ML-r2SCAN gives Tb on c-BN(110) an interface energy of 1.1 J/m².

ML-r²SCAN+rVV10 with HSE06 band edges gives the Zn (0001)/rutile-type SnO₂ (110) interface an electron barrier of -0.4 eV.

ML-r²SCAN on a learned potential's paths predicts that C migration by the interstitial mechanism in Ti4AuGaC2 [P-6m2] (path: the easiest) has a migration barrier of 1.1 eV.

ML-r2SCAN predicts that a (001)-oriented surface of Y₅Rh₄Ir intermetallic [P4/mmm, No. 123] has a surface energy of 1.7 J/m2.